amorphous Al₂O₃-HfO₂-SiO₂ (molar ratio 66.7:16.7:16.7) / ML-r2SCAN+rVV10 (remark: a learned potential made the glass) / formation energy -3.25 eV/atom
amorphous Se₆₈Te₂₈P₄ / ML-r2SCAN+rVV10 (remark: a learned potential made the glass) / formation energy 0.09 eV/atom
amorphous Ta90Ti7Ba3 oxide / ML-r2SCAN+rVV10 (remark: a learned potential made the glass) / formation energy -3.06 eV/atom
amorphous Ni₆₂Al₃₂Mo₆ / ML-DFT (r2SCAN) (remark: a learned potential made the glass) / formation energy -0.30 eV/atom